Neural-network predictions for possibly hypothetical materials (not first-principles results)

Calculations on an Ag(111)/RuO2(100) stack with ML-r²SCAN+rVV10 (remark: this method failed a lab check) yield a work of adhesion (at most twice the metal's surface energy) of 1.24 J/m².

Calculations on an Os(0001)/S-ended Ti2SC(0001) stack with ML-r²SCAN+rVV10 (remark: this method failed a lab check) yield a work of adhesion (at most twice the metal's surface energy) of 2.38 J/m².

Calculations on Hf(0001) on C-ended Ti3AlC(001) (antiperovskite structure) with ML-r²SCAN+rVV10 (remark: this method failed a lab check) yield a work of adhesion (at most twice the metal's surface energy) of 3.86 J/m².

Calculations on an Ir(001)/C-ended Ti3AlC(111) stack with ML-r²SCAN+rVV10 (remark: this method failed a lab check) yield a work of adhesion (at most twice the metal's surface energy) of 5.5 J/m².

Calculations on Ce(111) on MoB2(01−12) (rhombohedral MoB2 structure) with ML-r²SCAN+rVV10 (remark: this method failed a lab check) yield a work of adhesion (at most twice the metal's surface energy) of 2.90 J/m².

With ML-r²SCAN+rVV10, we obtain for AgMg(110) on Ta2O5(111) (B-type pentoxide structure) (remark: this method failed a lab check) a work of adhesion (at most twice the metal's surface energy) of 1.05 J/m².

With ML-r²SCAN+rVV10, we obtain for a Na(110)/YAlO3(001) stack (remark: this method failed a lab check) a work of adhesion (at most twice the metal's surface energy) of 0.52 J/m².

With ML-r²SCAN+rVV10, we obtain for a Rh(111)/Sr-ended SrHfO3(101) stack (remark: this method failed a lab check) a work of adhesion (at most twice the metal's surface energy) of 1.16 J/m².